Surrogate-model predictions

At the surrogate r2SCAN+rVV10 level, cubic AuZn (100) grown on ZrSi2-type HfGe2 (021) shows an ideal work of separation (W_sep) of 2.03 J/m².

At the surrogate r2SCAN+rVV10 level, R-3m RbHoS2(10-14) on P63/mmc AgAlO2(10-10) shows an ideal work of separation (W_sep) of 0.71 J/m².